To the reader: each result here is what a machine-learned model estimates the named functional would give, not a calculation or measurement. Some random noise has been added.

For Ti2Ga3 on Ge(111) with the C_i defect at the interface (remark: an idealized interface), the bulk-to-interface transfer energy (dopant energy at the best interface site minus that in the semiconductor) at the estimated r²SCAN level of theory is -3.2 eV.
For the segregation energy (best interface site versus semiconductor bulk, negative values favour pile-up) of Se occupying one Si site at the interface of Si(111) with an overlayer of Ni3Ge (Cu3Au type) (remark: an idealized interface), estimated r²SCAN yields about -1.32 eV.
In estimated r²SCAN, the interface segregation energy associated with interstitial Ti at the interface of Nb3Sn on Si(110) (remark: an idealized interface) is -2.19 eV.
If estimated r²SCAN is used for Cr at an interstitial site at the junction of Li (bcc) and Ge(111) (remark: an idealized interface), the resulting segregation energy (dopant energy at the best interface site minus that inside the semiconductor) is about -1.63 eV.
According to estimated r²SCAN, the interface segregation energy for the As-on-Si substitution at the junction of HfNi2Si2 and Si(100) (remark: an idealized interface) equals -0.2 eV.
With the estimated r²SCAN functional, the segregation energy (best interface site versus semiconductor bulk, negative values favour pile-up) for a-La0.9Ga0.1O1.5 on SiGe(100) with a single S interstitial at the interface (remark: an idealized interface; a learned potential made the glass) works out to about -2.1 eV.
